Estimates for ideal, clean interfaces

We ran surrogate r2SCAN+rVV10 on Fm-3m Ir(111) on P-3m1 SrZn2P2(0001) (remark: this method failed a lab check: work of separation) and found that its separation work is 2.5 J/m2.
When cubic YPt₂(100) grown on hexagonal Ti₂AlN(0001) is calculated with surrogate r2SCAN+rVV10, the separation work is 4.1 J/m2.
We ran surrogate r2SCAN+rVV10 on hexagonal TaSi₂(101̄1) grown on cubic V₃Sn(100) and found that its separation work is 4 J/m2.
When hexagonal PtSn(101̄0) grown on trigonal CaMg₂N₂(101̄1) is calculated with surrogate r2SCAN+rVV10 (remark: this method failed a lab check: work of separation), the separation work is 1.5 J/m2.
When tetragonal LaOCl(001) grown on rhombohedral NaErS₂(101̄4) is calculated with surrogate r2SCAN+rVV10, the separation work is 0.6 J/m2.
When I4/mcm W2B(001) on Pm-3m AuZn(100) is calculated with surrogate r2SCAN+rVV10, the separation work is 3.7 J/m2.
We ran surrogate r2SCAN+rVV10 on cubic SnTe(100) grown on tetragonal SnO₂(100) and found that its separation work is 0.5 J/m2.
We ran surrogate r2SCAN+rVV10 on P63/mmc Mg(0001) on I4/mmm La2BiO2(103) and found that its separation work is 0.9 J/m2.
When trigonal CuScS₂(112̄0) grown on orthorhombic Zn₂SnO₄(001) [spinel (100)] is calculated with surrogate r2SCAN+rVV10, the separation work is 1.5 J/m2.
When cubic Na(100) grown on hexagonal NiSb(101̄1) is calculated with surrogate r2SCAN+rVV10, the separation work is 1.3 J/m2.
When Im-3m Ta(100) on P6/mmm SrAg5(10-10) is calculated with surrogate r2SCAN+rVV10, the separation work is 2.9 J/m2.
We ran surrogate r2SCAN+rVV10 on tetragonal SrBr₂(001) grown on tetragonal BaHfN₂(001) and found that its separation work is 0.3 J/m2.
We ran surrogate r2SCAN+rVV10 on Fd-3m C(111) on I-42d CuAlS2(110) and found that its separation work is 1.7 J/m2.
We ran surrogate r2SCAN+rVV10 on Fm-3m PtSn2(111) on Pm-3m YbIn(111) and found that its separation work is 1.7 J/m2.
When Pd(111) on Li2O(111) (antifluorite structure) is calculated with surrogate r2SCAN+rVV10 (remark: this method failed a lab check: a work of adhesion's change between two substrates), the ideal work of separation (W_sep) is 0.8 J/m2.
When cubic TbHg(100) grown on orthorhombic Cu₂SnTe₃(101) is calculated with surrogate r2SCAN+rVV10, the separation work is 2 J/m2.
We ran surrogate r2SCAN+rVV10 on cubic AlSb(110) grown on tetragonal Cu₂CdSnTe₄(001) and found that its separation work is 0.4 J/m2.
When Pm-3m SrTl(111) on P63/mmc Zr3Al3C5(0001) is calculated with surrogate r2SCAN+rVV10, the separation work is 1.7 J/m2.
When hexagonal YCu₅(0001) grown on monoclinic In₂Ge₂O₇(010) is calculated with surrogate r2SCAN+rVV10 (remark: this method failed a lab check: work of separation), the separation work is 2.7 J/m2.
We ran surrogate r2SCAN+rVV10 on orthorhombic Nb₃B₄(001) grown on cubic SrO(100) (remark: this method failed a lab check: work of separation) and found that its separation work is 0.9 J/m2.
We ran surrogate r2SCAN+rVV10 on orthorhombic Ag₃Sn(100) grown on hexagonal LiO(0001) (remark: this method failed a lab check: work of separation) and found that its separation work is 0.8 J/m2.
When Cmcm CrB(111) on P63mc AlN(10-10) is calculated with surrogate r2SCAN+rVV10 (remark: this method failed a lab check: work of separation), the separation work is 2.1 J/m2.
When P4/mmm CoPt(001) on P6/mmm TaB2(0001) is calculated with surrogate r2SCAN+rVV10, the separation work is 6 J/m2.
We ran surrogate r2SCAN+rVV10 on cubic ScNiBi(110) grown on orthorhombic ZnCl₂(010) and found that its separation work is 1.2 J/m2.